Within ML-DFT (r2SCAN), Y5RhNi4 (P4/mmm) is found to have an elastic constant C66 of 36.7 GPa.
CaAlGeN3 (Cc, No. 9) was studied in ML-DFT (r2SCAN), where its elastic constant C66 equals 80.1 GPa.
MnGePBrO4 (Fmm2) was studied in ML-r²SCAN+U, where its elastic constant C66 equals 19.1 GPa.
Within ML-r²SCAN+U, SrCdNi(PO4)2 (P-1, No. 2) is found to have an elastic constant C66 of 43.9 GPa.
Ba5Hg2C (I4/mmm, No. 139) was studied in ML-DFT (r2SCAN), where its elastic constant C66 equals 9.7 GPa.
TbV2Co9Au (P21/c, No. 14) was studied in ML-DFT (r2SCAN), where its elastic constant C66 equals 74.2 GPa.
Within ML-DFT (r2SCAN), Sc2V23In4Ge4C6 (P4/mmm, No. 123) is found to have an elastic constant C66 of 94.4 GPa.
CdMg2F6 (P21/c, No. 14) was studied in ML-r²SCAN+U, where its elastic constant C66 equals 37.6 GPa.
DyMnSi (Pnma, No. 62) was studied in ML-DFT (r2SCAN), where its elastic constant C66 equals 79.5 GPa.
Within ML-DFT (r2SCAN), Cr12Pt3Al (Pmmm) is found to have an elastic constant C66 of 92.2 GPa.
Within ML-DFT (r2SCAN), Li2VNbO6 (P4mm) is found to have an elastic constant C66 of 67.6 GPa.
RhNiSi4 (Cmcm, No. 63) was studied in ML-DFT (r2SCAN), where its elastic constant C66 equals 84.5 GPa.